Surrogate-model predictions

Formula  Space group  Case  Method  Association energy for N_O(+3) + Te_O(+2) → N_O–Te_O(+5) [eV]
hexagonal La2O3  P-3m1  N-on-O substitution paired with a single Te atom replacing O at nearest-neighbour distance  surrogate HSE06  1.29